Surrogate-model predictions

rock-salt MgO, Sc_Mg-H_i pair
functional: estimated HSE06
binding energy for E_F pinned at the conduction band's bottom: 0.86 eV

zinc-blende BN, S on N's site next to W on B's site
functional: surrogate HSE06
energy gain upon S_N(+1) + W_B(0) → S_N–W_B(+1): 0.58 eV

alpha-CaF2, tantalum atom occupying a calcium site paired with interstitial sodium
functional: ML-predicted HSE06
binding energy in the neutral charge state: 1.79 eV

β-Si3N4 in P63/m, Fe on Si's site next to Sc on Si's site
functional: estimated HSE06
binding energy of the neutral pair: 0.74 eV

rutile SnO2 in P42/mnm, Sr on Sn's site next to Zn on Sn's site
functional: ML-HSE06
charge-conserving binding energy for Sr_Sn(0) + Zn_Sn(+1) → Sr_Sn–Zn_Sn(+1): 1.56 eV

polar orthorhombic HfO2, nearest-neighbour configuration of Mg occupying one Hf site and substitutional Fe on the Hf site
functional: ML-estimated HSE06
association energy for Fe_Hf(+1) + Mg_Hf(0) → Fe_Hf–Mg_Hf(+1): 0.64 eV

TiC in Fm-3m, Mg migration by the vacancy mechanism, rock-salt, on Ti's site, paired with a vacancy of Ti
functional: estimated r2SCAN
migration barrier: 4.89 eV

wurtzite ZnO, complex of one F atom in an interstitial position and a vacancy on the Zn sublattice at nearest-neighbour separation
functional: estimated HSE06
remark: shallow levels aren't counted
distance of the +1/0 level below the conduction band: 2.18 eV

3C-GaP, substitutional C on the P site and a single Be interstitial side by side
functional: ML-HSE06
complex binding energy, C_P(-1) + Be_i(0) → C_P–Be_i(-1): 0.44 eV

CdTe, interstitial Pd atom in the +1 charge state, zinc-blende
functional: estimated r2SCAN
hopping barrier for long-range diffusion: 0.31 eV

Si-I, one Bi atom in place of a host Si atom as a nearest neighbour of Fe at an interstitial site
functional: ML-predicted HSE06
binding energy (positive if they attract) (Bi_Si(+1) + Fe_i(+1) → Bi_Si–Fe_i(+2)): -0.37 eV

HfSiO4 in I41/amd, Ge-on-Si substitution paired with the Ag_Si substitutional defect at nearest-neighbour distance
functional: ML-HSE06
remark: shallow levels aren't counted
thermodynamic charge transition level (-3/-5) from the valence band: 6.69 eV

tetragonal SrTiO3 in I4/mcm, manganese substituting for strontium beside fluorine replacing an oxygen atom
functional: ML-HSE06
binding energy (positive if they attract) (F_O(+1) + Mn_Sr(0) → F_O–Mn_Sr(+1)): -0.02 eV

ZnTe in F-43m, Sn migration by the interstitial mechanism, zinc-blende, charge 0
functional: ML-predicted r2SCAN
migration barrier: 0.72 eV

α-Al2O3 in R-3c, complex of fluorine replacing an oxygen atom and tantalum on the aluminum site
functional: ML-predicted HSE06
remark: shallow levels aren't counted
position of the +2/+1 level above the VBM: 5.2 eV

wurtzite GaN in P63mc, one P atom in place of a host N atom and the C interstitial side by side
functional: ML-predicted HSE06
remark: shallow levels aren't counted
+1/0 level relative to the VBM: 1.95 eV